Surrogate-model predictions for real and hypothetical materials (not first-principles results).

We ran ML-r2SCAN+rVV10 on Cd4(O2)F6(100) surface (P42/mcm) and found that its ionization energy is 6.7 eV.
We ran ML-r2SCAN+rVV10 on LaAlCO(0001) surface (P63mc) and found that its ionization energy is 3.1 eV.
When the (10-10) face of BAsO4 (boron arsenate) (P3121) is calculated with ML-r²SCAN, the ionization energy is 9.1 eV.
When the (001) face of As2Te3 (arsenic tritelluride) (P-1) is calculated with ML-r2SCAN+D4, the ionization energy is 5.0 eV.